However they are worded, all statements below give machine-learned estimates of the named method's results, not calculations or measurements. Some random noise has been added.

Within the ML-estimated HSE approximation, the association energy for neutral defects (positive = bound) for Cu(i)–Ti(i) in monoclinic hafnium oxide takes the value 0.2 eV.
For a system consisting of a single hafnium adatom captured by a single Mo vacancy in MoS₂ monolayer, the ML-estimated HSE binding energy (cost of moving the two defects far apart, all species neutral) is 7.4 eV.
If ML-estimated HSE is used for the vacancy-dopant cluster SiSb2V in α-Ge, the resulting total neutral-cluster binding energy is 2.9 eV.
Entry for one antimony atom in place of a host Si atom at an interface site in the a-Zr₀.₆Tm₀.₄O₁.₅₄N₀.₁₇/Si(100) stack (remark: an idealized interface; a learned potential made the glass): ML-estimated r²SCAN energy of segregation (dopant at the optimal interface site minus dopant in the semiconductor) = -1.0 eV.
In the ML-estimated HSE description of the Sb2C2V complex in diamond-cubic Ge (Fd-3m), the total neutral-cluster binding energy is about 3.88 eV.
